compound  space group  system  method  remark  result
Ge(110) contacted by ScZn  -  -  ML-DFT-r2SCAN  -  specific interface energy γi -0.72 J m⁻²
PrN(100)/InSbS3(001) stack  -  -  ML-r²SCAN+rVV10 with HSE06 band edges  4f levels left out  VBM of PrN relative to InSbS3 1.84 eV
crystalline Ti3MnN4 on a-ZrO2  -  -  ML-DFT-r2SCAN  a learned potential made the glass  unrelaxed work of adhesion 1.92 J m⁻²
monolayer α-In2Se3 (tetrahedral In down) on VN(100)  -  -  ML-r²SCAN+rVV10  -  rigid work of separation 0.42 J m⁻²
Au2 Mn1 O6 Te1  Cmce  at 300 K  ML-r²SCAN+U  -  isotopically pure lattice thermal conductivity 6.5 W m-1 K-1
(001) Al1 Ir2 Ti1 surface  P4/mmm  -  ML-DFT-r2SCAN  -  surface energy σ 2.44 J m⁻²
Fe(110) on a MgGa2O4(001) (spinel structure) substrate  -  -  ML-r²SCAN+rVV10  this method failed a lab check  work of separation 1.23 J m⁻²
Au1 Cl5 V1  C2/c  -  ML-DFT-HSE06  -  formation energy per atom -0.99 eV per atom
Y0.5Bi0.5LuO3/Ba0.5Pb0.5TiO3 heterojunction, strained to BaSnO3 (001)  -  -  an ML model of a dielectric-dependent hybrid with spin–orbit coupling  this method failed a lab check  CBM of Ba0.5Pb0.5TiO3 relative to Y0.5Bi0.5LuO3 -1.87 eV
B2 Mg3 O6  Pnnm  -  ML-DFT-HSE06  -  high-frequency dielectric constant 2.72
Ga2 O2 Sr1  I41/amd  at 300 K  ML-DFT-r2SCAN  -  isotopically pure lattice thermal conductivity 2.16 W m-1 K-1
(101) CaCl2·H2O surface  Pnma  -  ML-r²SCAN+rVV10  -  ionization energy 7.35 eV
melt-quenched amorphous Ag5As37Se58  -  -  ML-r²SCAN+rVV10  a learned potential made the glass  ΔEf -0.02 eV per atom
I4/mmm In(110) on P2/c ScTaO4(110)  -  -  ML-r²SCAN+rVV10  this method failed a lab check  work of separation 0.50 J m⁻²
Li15 Pd1 Te8  F-43m  -  ML-DFT-r2SCAN  -  incompressibility 27.9 GPa
Hf1 Ir3  Pm-3m  -  ML-PBEsol with spin–orbit coupling  -  ρ(300 K) 11.7 μΩ·cm